# Estimates from a network trained on simulations (not simulated directly)

amorphous silicon lanthanum scandium oxynitride (La/(Si+La+Sc) = 0.36, Sc/(Si+La+Sc) = 0.25, N/(N+O) = 0.27) by ML-DFT (r2SCAN) (remark: a learned potential made the glass) => predicted band gap including tail states 3.15 eV
amorphous Sr47Si39Y14 oxide by ML-hybrid DFT (HSE06) (remark: a learned potential made the glass) => predicted band gap including tail states 5.18 eV
a-Si0.53Ta0.21Al0.19La0.07O1.97 by ML-hybrid DFT (HSE06) (remark: a learned potential made the glass) => predicted band gap including tail states 5.15 eV
a-Te0.82As0.1S0.08 by ML-hybrid DFT (HSE06) (remark: a learned potential made the glass) => predicted electronic band gap ignoring tail states 1.20 eV
amorphous Ge22Al16Se62 by ML-r2SCAN+D3 (remark: a learned potential made the glass) => predicted electronic band gap ignoring tail states 1.88 eV
a-Si0.68Sr0.21Sc0.11O1.74 by ML-hybrid DFT (HSE06) (remark: a learned potential made the glass) => predicted band gap including tail states 5.61 eV
a-Sr0.71Si0.23La0.06O1.26 by ML-hybrid DFT (HSE06) (remark: a learned potential made the glass) => predicted band gap including tail states 4.48 eV
amorphous tellurium lanthanum oxynitride (La/(Te+La) = 0.47, N/(N+O) = 0.2) by ML-hybrid DFT (HSE06) (remark: a learned potential made the glass) => predicted band gap including tail states 3.29 eV
a-Sr0.46Si0.45Sc0.09O1.5 by ML-DFT (r2SCAN) (remark: a learned potential made the glass) => predicted band gap including tail states 4.29 eV
a-S0.67Sb0.22Si0.11 by ML-hybrid DFT (HSE06) (remark: a learned potential made the glass) => predicted electronic band gap ignoring tail states 2.61 eV
a-Ti0.61Si0.39Ox by ML-DFT (r2SCAN) (remark: a learned potential made the glass) => predicted band gap including tail states 3.03 eV
a-Se0.54As0.33Ga0.13 by ML-hybrid DFT (HSE06) (remark: a learned potential made the glass) => predicted electronic band gap ignoring tail states 2.08 eV
amorphous Si60Sc25Cr15 oxide by ML-DFT (r2SCAN) (remark: a learned potential made the glass) => predicted band gap including tail states 3.22 eV
a-Se0.75Ga0.21Sb0.04 by ML-hybrid DFT (HSE06) (remark: a learned potential made the glass) => predicted electronic band gap ignoring tail states 1.75 eV
amorphous Si85La15 oxynitride with 38% N by ML-hybrid DFT (HSE06) (remark: a learned potential made the glass) => predicted band gap including tail states 4.41 eV
a-Al0.64La0.18Si0.13Sc0.05O1.56 by ML-hybrid DFT (HSE06) (remark: a learned potential made the glass) => predicted band gap including tail states 5.44 eV
amorphous silicon zirconium oxynitride (Zr/(Si+Zr) = 0.16, N/(N+O) = 0.09) by ML-hybrid DFT (HSE06) (remark: a learned potential made the glass) => predicted band gap including tail states 4.63 eV
amorphous Ge46Al10Sb7Te18Se19 by ML-hybrid DFT (HSE06) (remark: a learned potential made the glass) => predicted electronic band gap ignoring tail states 1.56 eV
a-Ge0.44S0.29Se0.27 by ML-r2SCAN+D3 (remark: a learned potential made the glass) => predicted electronic band gap ignoring tail states 1.75 eV
amorphous Ga0.88Sb0.12 alloy by ML-hybrid DFT (HSE06) (remark: a learned potential made the glass) => predicted electronic band gap ignoring tail states 1.79 eV
a-Mg0.71Si0.16Ta0.13O1.35 by ML-DFT (r2SCAN) (remark: a learned potential made the glass) => predicted band gap including tail states 4.00 eV
amorphous tantalum silicon aluminum oxynitride (Si/(Ta+Si+Al) = 0.3, Al/(Ta+Si+Al) = 0.3, N/(N+O) = 0.16) by ML-hybrid DFT (HSE06) (remark: a learned potential made the glass) => predicted band gap including tail states 3.88 eV
amorphous Ge92Sc8 oxynitride with 18% N by ML-hybrid DFT (HSE06) (remark: a learned potential made the glass) => predicted band gap including tail states 3.74 eV
amorphous Te95La5 oxynitride with 17% N by ML-DFT (r2SCAN) (remark: a learned potential made the glass) => predicted band gap including tail states 2.04 eV